Machine-learning estimates, not calculations

C-type scandium oxide, Mg–Mn complex (Mg(Sc)–Mn(i))
functional: ML-estimated HSE06
remark: shallow levels aren't counted
(2-/1-) charge transition level above the VBM: 5.41 eV

β-gallium oxide [C2/m, no. 12], Be–O complex (Be(Ga)–O(i))
functional: surrogate HSE06
remark: shallow levels aren't counted
(1+/2+) charge transition level above the VBM: 0.53 eV